an ML model of the study of a defect (r2SCAN, against HSE06's band edges, with one trapped carrier's self-interaction removed) gives the point defect As_{Se} in ordered BeSe0.75S0.25 (Pmn21) (remark: further charges may be stable) a defect's formation energy in mid-gap, under the growth that favours it of 0.3 eV.